# Learned estimates of DFT results for possibly hypothetical materials

non-crystalline tin zinc titanium oxide (Zn/(Sn+Zn+Ti) = 0.38, Ti/(Sn+Zn+Ti) = 0.22) by ML-r2SCAN+rVV10 (remark: a learned potential made the glass) => formation energy -2.08 eV atom⁻¹
amorphous Hf35Zr27Si20Ta18 oxide by ML-r2SCAN+rVV10 (remark: a learned potential made the glass) => formation energy -3.40 eV atom⁻¹
non-crystalline Ge–Si–Sb–Te (12 at.% Ge, 4 at.% Si, 31 at.% Sb and 53 at.% Te) by ML-r2SCAN+rVV10 (remark: a learned potential made the glass) => formation energy 0.04 eV atom⁻¹
non-crystalline TaSiZnON (17.5 at.% Ta, 13.5 at.% Si, 9.8 at.% Zn, 16.6 at.% O and 42.6 at.% N) by ML-r2SCAN+rVV10 (remark: a learned potential made the glass) => formation energy -1.49 eV atom⁻¹
non-crystalline P–Te–S (16 at.% P, 66 at.% Te and 18 at.% S) by ML-r2SCAN+rVV10 (remark: a learned potential made the glass) => formation energy 0.09 eV atom⁻¹
amorphous Sb49Se22S29 by ML-r2SCAN+rVV10 (remark: a learned potential made the glass) => formation energy -0.14 eV atom⁻¹
amorphous Ta69N24Lu7 oxide by ML-r2SCAN+rVV10 (remark: a learned potential made the glass) => formation energy -2.83 eV atom⁻¹
amorphous Mg38B20Se42 by ML-r2SCAN+rVV10 (remark: a learned potential made the glass) => formation energy -0.97 eV atom⁻¹
amorphous Ge53S47 by ML-r2SCAN+rVV10 (remark: a learned potential made the glass) => formation energy -0.13 eV atom⁻¹
amorphous Nb68Ba32 oxynitride with 44% N by ML-r2SCAN+rVV10 (remark: a learned potential made the glass) => formation energy -2.24 eV atom⁻¹
amorphous Au60Hf40 oxide by ML-r2SCAN+rVV10 (remark: a learned potential made the glass) => formation energy -2.13 eV atom⁻¹
a-CaIn (atomic ratio Ca:In = 90:10) by ML-r2SCAN+rVV10 (remark: a learned potential made the glass) => formation energy -0.01 eV atom⁻¹
non-crystalline HfSiZrON (25.5 at.% Hf, 4.8 at.% Si, 3.7 at.% Zr, 62 at.% O and 4 at.% N) by ML-r2SCAN+rVV10 (remark: a learned potential made the glass) => formation energy -3.48 eV atom⁻¹
a-Cu–Zr–B (79 at.% Cu, 13 at.% Zr and 8 at.% B) by ML-DFT (r2SCAN) (remark: a learned potential made the glass) => formation energy -0.01 eV atom⁻¹
non-crystalline W–Si–C–N (30 at.% W, 37 at.% Si, 17 at.% C and 16 at.% N, density 2.525 g/cm³) by ML-r2SCAN+rVV10 (remark: a learned potential made the glass) => formation energy 0.02 eV atom⁻¹
amorphous Co32Fe34Ta15N19 by ML-DFT (r2SCAN) (remark: a learned potential made the glass) => formation energy -0.05 eV atom⁻¹
non-crystalline aluminum niobium hafnium oxide (Nb/(Al+Nb+Hf) = 0.16, Hf/(Al+Nb+Hf) = 0.1) by ML-r2SCAN+rVV10 (remark: a learned potential made the glass) => formation energy -3.22 eV atom⁻¹
non-crystalline Al–N (42 at.% Al and 58 at.% N, density 2.627 g/cm³) by ML-r2SCAN+rVV10 (remark: a learned potential made the glass) => formation energy -1.33 eV atom⁻¹
non-crystalline Sn–Ge–Si–Te (20 at.% Sn, 3 at.% Ge, 6 at.% Si and 71 at.% Te) by ML-r2SCAN+rVV10 (remark: a learned potential made the glass) => formation energy -0.01 eV atom⁻¹
amorphous S62Li38 oxide by ML-r2SCAN+rVV10 (remark: a learned potential made the glass) => formation energy -2.02 eV atom⁻¹
non-crystalline SiBC (atomic ratio Si:B:C = 28:66:6, density 2.234 g/cm³) by ML-r2SCAN+rVV10 (remark: a learned potential made the glass) => formation energy 0.33 eV atom⁻¹
non-crystalline aluminum silicon boron oxide (Si/(Al+Si+B) = 0.32, B/(Al+Si+B) = 0.28) by ML-r2SCAN+rVV10 (remark: a learned potential made the glass) => formation energy -2.91 eV atom⁻¹
non-crystalline SiAlCaON (24.1 at.% Si, 14.6 at.% Al, 2.9 at.% Ca, 29.2 at.% O and 29.2 at.% N) by ML-r2SCAN+rVV10 (remark: a learned potential made the glass) => formation energy -2.08 eV atom⁻¹
a-Ga–W–Si (65 at.% Ga, 27 at.% W and 8 at.% Si) by ML-r2SCAN+rVV10 (remark: a learned potential made the glass) => formation energy 0.16 eV atom⁻¹
non-crystalline tin silicon tungsten oxide (Si/(Sn+Si+W) = 0.17, W/(Sn+Si+W) = 0.11) by ML-r2SCAN+rVV10 (remark: a learned potential made the glass) => formation energy -1.96 eV atom⁻¹
non-crystalline Pb–As–Se (45 at.% Pb, 49 at.% As and 6 at.% Se) by ML-r2SCAN+rVV10 (remark: a learned potential made the glass) => formation energy -0.08 eV atom⁻¹
amorphous Fe65W35 oxide by ML-r2SCAN+rVV10 (remark: a learned potential made the glass) => formation energy -2.15 eV atom⁻¹
non-crystalline hafnium niobium lanthanum silicon oxide (Nb/(Hf+Nb+La+Si) = 0.25, La/(Hf+Nb+La+Si) = 0.21, Si/(Hf+Nb+La+Si) = 0.16) by ML-r2SCAN+rVV10 (remark: a learned potential made the glass) => formation energy -3.40 eV atom⁻¹
a-SnAl (atomic ratio Sn:Al = 75:25) by ML-DFT (r2SCAN) (remark: a learned potential made the glass) => formation energy 0.15 eV atom⁻¹
non-crystalline AlSiScON (23.1 at.% Al, 12 at.% Si, 6.2 at.% Sc, 40.5 at.% O and 18.2 at.% N) by ML-r2SCAN+rVV10 (remark: a learned potential made the glass) => formation energy -2.60 eV atom⁻¹
non-crystalline zirconium tantalum oxide (Ta/(Zr+Ta) = 0.21) by ML-r2SCAN+rVV10 (remark: a learned potential made the glass) => formation energy -3.53 eV atom⁻¹
a-Fe–Zn–W–B (40 at.% Fe, 32 at.% Zn, 12 at.% W and 16 at.% B) by ML-DFT (r2SCAN) (remark: a learned potential made the glass) => formation energy 0.17 eV atom⁻¹